compound & space group & case & theory & result \\
\hline
Pd$_6$BiAs$_2$ & P$\bar{6}$2m, No. 189 & - & ML-r2SCAN & ΔH$_f$ -0.29 eV atom⁻¹ \\
Rb9Ta3Te2Se6S4 & P-1 & (100) surface & ML-r²SCAN+rVV10 & valence band maximum below the vacuum level 4.38 eV \\